# Approximate values from a learned model for materials that may not exist (not first-principles results)

- B3Ca2Pd4 (space group Amm2): ML-r2SCAN interband ε2 (2 eV) 15
- C2/m ZnV2O6(001) on P41212 MgAs4(101): ML-r2SCAN+rVV10 with HSE06 band edges conduction offset (film less substrate) -0.4 eV
- Au2F19Sb3Xe2 (space group P-1): ML-r2SCAN + spin-orbit coupling valence spin splitting 0.0 meV
- Ba2RhSn2 (space group C2/m): ML-r2SCAN Debye temperature 167 K